Lu4B6O15 (No. 15)
functional: ML-DFT-r2SCAN
valence-band hole effective mass: 7.3 m_0

KSmPdS3 (No. 2)
functional: ML-DFT-r2SCAN
valence-band hole effective mass: 2.03 m_0

Ca3H5Br (No. 63)
functional: ML-DFT-r2SCAN
valence-band hole effective mass: 0.66 m_0

Ni2NCl (No. 33)
functional: ML-DFT-r2SCAN
valence-band hole effective mass: 3.00 m_0

GeSiS4 (No. 10)
functional: ML-r²SCAN+rVV10
valence-band hole effective mass: 0.87 m_0

EuYSi4N7 (P1)
functional: ML-DFT-r2SCAN
valence-band hole effective mass: 38 m_0

C18H20N8O2Pt (No. 2)
functional: ML-r²SCAN+rVV10
valence-band hole effective mass: 7.7 m_0

Rb2LuAgF6 (Fm-3m)
functional: ML-DFT-r2SCAN
valence-band hole effective mass: 3.3 m_0

NaLaMo2O8 (Pnma)
functional: ML-r²SCAN+U
valence-band hole effective mass: 4.8 m_0

Be2OS (No. 156)
functional: ML-HSE06 with spin-orbit coupling where it matters, averaged at 300 K, over all directions
direction-averaged hole mass from HSE06: 0.85 m_0

Cs3NaLuCl7 (Pbca)
functional: ML-r²SCAN+rVV10
valence-band hole effective mass: 7.6 m_0

Cs2AgGdBr6 (No. 225)
functional: ML-r²SCAN+rVV10
valence-band hole effective mass: 0.90 m_0

Ca2Sn5N8 (No. 9)
functional: ML-DFT-r2SCAN
valence-band hole effective mass: 3.7 m_0

InF3 (No. 63)
functional: ML-r²SCAN+U
valence-band hole effective mass: 5.1 m_0

BaGe2PN5 (No. 19)
functional: ML-r²SCAN+rVV10, without spin-orbit coupling, averaged at 300 K, over all directions
mean hole effective mass mh*: 2.97 m_0

CuInV4S8 (No. 119)
functional: ML-r²SCAN+rVV10
valence-band hole effective mass: 5.2 m_0